Learned estimates of DFT results for materials that may not exist (not first-principles results):

[ML-r2SCAN meta-GGA] NbGaTe₄ in Pnc2 (remark: without LO-TO splitting): highest zone-center phonon = 253 cm⁻¹
[ML-r2SCAN meta-GGA] Ga₂Mg₂SrN₄ in Cm (remark: without LO-TO splitting): highest zone-center phonon = 710 cm⁻¹
[ML-r2SCAN meta-GGA] SnNd₂Ca₂O₈ in P2₁/c (remark: without LO-TO splitting): highest zone-center phonon = 747 cm⁻¹
[ML-r2SCAN meta-GGA] Na2TlCoOsF13 in R-3 (remark: without LO-TO splitting): highest zone-center phonon = 648 cm⁻¹
[ML-r2SCAN meta-GGA] In6Si2O7 in P-3 (remark: without LO-TO splitting): highest zone-center phonon = 955 cm⁻¹
[ML-r2SCAN meta-GGA] γ-AlO₂H in Cmc2₁ (remark: without LO-TO splitting): highest zone-center phonon = 3390 cm⁻¹
[ML-r2SCAN meta-GGA] tychite (Na₆Mg₂C₄O₁₆S) (remark: without LO-TO splitting): highest zone-center phonon = 1535 cm⁻¹
[ML-r2SCAN+rVV10] GaBa₂Se₄ in P2₁/c (remark: without LO-TO splitting): highest zone-center phonon = 290 cm⁻¹
[ML-r2SCAN+U] colquiriite-type CrCaLiF₆ (remark: without LO-TO splitting): highest zone-center phonon = 601 cm⁻¹
[ML-r2SCAN+U] Cd₂Ge₃O₈ in C2/m (remark: without LO-TO splitting): highest zone-center phonon = 731 cm⁻¹
[ML-r2SCAN meta-GGA] CrNdO₄ in P2₁/c (remark: without LO-TO splitting): highest zone-center phonon = 890 cm⁻¹
[ML-r2SCAN+rVV10] BiLi₅K₄As₂ in Pmc2₁ (remark: without LO-TO splitting): highest zone-center phonon = 420 cm⁻¹
[ML-r2SCAN meta-GGA] WLa₂SrO₇ in P2₁/c (remark: without LO-TO splitting): highest zone-center phonon = 817 cm⁻¹
[ML-r2SCAN+rVV10] Ca₆Sb₂AsP in P2₁/c (remark: without LO-TO splitting): highest zone-center phonon = 312 cm⁻¹
[ML-r2SCAN meta-GGA] Sn₃BiS₆ in P2₁/m (remark: without LO-TO splitting): highest zone-center phonon = 311 cm⁻¹
[ML-r2SCAN+rVV10] SnInAgO₄ in I-4 (remark: without LO-TO splitting): highest zone-center phonon = 709 cm⁻¹